At the ML-r2SCAN+rVV10 level, AgAlSe$_{2}$(110) (I$\bar{4}$2d) deposited on CaPtO$_{3}$(001) (Cmcm) (remark: this method failed a lab check) shows a work of separation per unit area of 1.4 J m-2. At the ML-r2SCAN with HSE06 band edges level, a PdGa contact to ZnTe(110) (remark: this method failed a lab check) shows an electron barrier height of 1.2 eV. According to ML-r2SCAN+rVV10 with HSE06 band edges, Pmmn TaNi3(100) on Pmn21 Ag3PS4(010) (remark: this method failed a lab check) has an electron barrier height of 1.3 eV. According to ML-r2SCAN+rVV10 with HSE06 band edges, Pbcm PbO(100) on I-42d CuGaS2(110) has a VBM of the film relative to the substrate of 0.3 eV. At the ML-r2SCAN+rVV10 with HSE06 band edges level, the Te$_{4}$O$_{9}$(0001) (R$\bar{3}$)/GaAs(110) (F$\bar{4}$3m) interface shows a VBM of the film relative to the substrate of -2.7 eV. According to ML-r2SCAN, quasi-harmonic to first order, InTi$_{2}$ (I4/mmm, No. 139) has an α$_{V}$/3 at room temperature (r2SCAN) of 10 ×10⁻⁶ K⁻¹. According to ML-r2SCAN+rVV10 with HSE06 band edges, P21/c Ba3As14(010) on I-42d ZnGeAs2(110) has a VBM of the film relative to the substrate of -0.8 eV. According to ML-r2SCAN meta-GGA, InPO$_{4}$ (I4$_{1}$/amd, No. 141) (for T = 300 K) has an isotopically pure lattice thermal conductivity of 10 W/(m K). At the ML-r2SCAN+U+rVV10 level, TiHgI$_{3}$ (F$\bar{4}$3m, No. 216) shows a formation energy from the elements of -0.7 eV/atom. According to ML-r2SCAN meta-GGA, P$_{23}$As$_{6}$Se$_{71}$ glass (remark: a learned potential made the glass) has an ε(0) of 10. At the ML-r2SCAN meta-GGA level, Ca2MgNi16 (Ia-3d) shows a free-carrier plasma frequency of 3.6 eV. At the ML-HSE06 + spin-orbit coupling level, the In$_{x}$Ga$_{1-x}$As (x = 0.375)/GaP heterojunction, (110) orientation, at the in-plane lattice constant of GaP (remark: this method failed a lab check) shows a VBM of the first layer relative to the second layer of 1.0 eV. At the ML-r2SCAN+rVV10 level, Cu(111) (Fm$\bar{3}$m) deposited on Bi$_{2}$O$_{2}$Se(101) (I4/mmm) (remark: this method failed a lab check) shows a work of separation per unit area of 0.9 J m-2. At the ML-r2SCAN+rVV10 level, Ti$_{14}$Zr$_{5}$Hf$_{5}$O$_{48}$ (C2/c, No. 15) shows a formation energy from the elements of -3.5 eV/atom. According to ML-r2SCAN meta-GGA, a (10$\bar{1}$0) slab of CuLu$_{3}$SiSe$_{7}$ (P6$_{3}$, No. 173) has an E$_{vac}$ − E$_{VBM}$ of 5.6 eV. According to ML-r2SCAN meta-GGA, GaRuNbMg (F$\bar{4}$3m, No. 216) has a compression modulus of 165 GPa.